At the ML-DFT-r2SCAN level, a neutral Ga vacancy in Pt8Ga (Immm) shows a total magnetic moment change ΔM upon vacancy formation of 0.001 μB. At the ML-DFT-r2SCAN level, a neutral Ti vacancy in Ti25Pd27Sn26 (R3) shows a total magnetic moment change ΔM upon vacancy formation of 0.078 μB. At the ML-DFT-r2SCAN level, the neutral Va_V defect in Hf4TiV6CuIr4 (#1) shows a total magnetic moment change ΔM upon vacancy formation of 1.272 μB. At the ML-DFT-r2SCAN level, the neutral Va_La defect in LaCuTlH2 (#194) shows a total magnetic moment change ΔM upon vacancy formation of -0.003 μB.